## Cs2(NO3)(N3) [Pmc21], (021) surface
ML-r²SCAN+U results
surface energy γ: 0.18 J m-2

## MgIn2Mo3S11 [P-1, No. 2], (001) surface
ML-r²SCAN+rVV10 results
surface energy γ: 0.16 J m-2